As2MgO6 (P63/mcm, hexagonal) was studied in ML-r2SCAN meta-GGA, where its electron-polaron binding energy E_b equals 132 meV.
Ba5Ca4MoO6S6 (C2/c, monoclinic) was studied in ML-r2SCAN meta-GGA, where its electron-polaron binding energy E_b equals 191 meV.
Cl6SeTl2 (Fm-3m, cubic) was studied in ML-r2SCAN+rVV10 and r2SCAN, where its electron-polaron binding energy E_b equals 61 meV.
Within ML-r2SCAN meta-GGA, BaCu2S3Sr (P21/m, monoclinic) is found to have an electron-polaron binding energy E_b of 43 meV.
Within ML-r2SCAN meta-GGA, C9H10ClNO5S (P-1, triclinic) is found to have an electron-polaron binding energy E_b of 183 meV.
ErBe3H3C3O9 (R3m, rhombohedral) was studied in ML-r2SCAN meta-GGA, where its electron-polaron binding energy E_b equals 310 meV.
Within ML-r2SCAN meta-GGA, CaS3Sr10Te8 (P1, triclinic) is found to have an electron-polaron binding energy E_b of 42 meV.
Within ML-r2SCAN meta-GGA, BaCsH3 (Pm-3m, cubic) is found to have an electron-polaron binding energy E_b of 157 meV.
Within ML-r2SCAN meta-GGA, GaNbO6Zr (Imm2, orthorhombic) is found to have an electron-polaron binding energy E_b of 262 meV.
Within ML-r2SCAN meta-GGA, BaF4Li2 (I-42d, tetragonal) is found to have an electron-polaron binding energy E_b of 243 meV.
H3LuMg3O6 (P2/m, monoclinic) was studied in ML-r2SCAN meta-GGA, where its electron-polaron binding energy E_b equals 166 meV.
Within ML-r2SCAN meta-GGA, Al2Ge2O8Sr (C2/c, monoclinic) is found to have an electron-polaron binding energy E_b of 152 meV.
O12PtSr4Ti3 (P4/m, tetragonal) was studied in ML-r2SCAN meta-GGA, where its electron-polaron binding energy E_b equals 133 meV.
Within ML-r2SCAN meta-GGA, In3O5 (Cmcm, orthorhombic) is found to have an electron-polaron binding energy E_b of 76 meV.
Within ML-r2SCAN meta-GGA, Bi2S2Te (P321, trigonal) is found to have an electron-polaron binding energy E_b of 14 meV.
Within ML-r2SCAN meta-GGA, As2KNbO8 (C2/m, monoclinic) is found to have an electron-polaron binding energy E_b of 286 meV.
Mg3Se2Te (Cc, monoclinic) was studied in ML-r2SCAN meta-GGA, where its electron-polaron binding energy E_b equals 25 meV.
Cs2HfBr6 (Fm-3m) was studied in ML-r2SCAN+rVV10 and r2SCAN, where its electron-polaron binding energy E_b equals 110 meV.
Within ML-r2SCAN meta-GGA, Hf3N2O3 (Cm, monoclinic) is found to have an electron-polaron binding energy E_b of 185 meV.
GeNaO (P213, cubic) was studied in ML-r2SCAN meta-GGA, where its electron-polaron binding energy E_b equals 59 meV.
Within ML-r2SCAN+rVV10 and r2SCAN, AgAlMg2Te4 (I-42m, tetragonal) is found to have an electron-polaron binding energy E_b of 11 meV.
Within ML-r2SCAN+rVV10 and r2SCAN, Ca2FrP2ScTe (P1, triclinic) is found to have an electron-polaron binding energy E_b of 50 meV.
LiS2Tb (R-3m, rhombohedral) was studied in ML-r2SCAN meta-GGA, where its electron-polaron binding energy E_b equals 76 meV.
ordered Ga0.8Al0.2Sb (R3m, rhombohedral) was studied in ML-r2SCAN+rVV10 and r2SCAN, where its electron-polaron binding energy E_b equals 1 meV.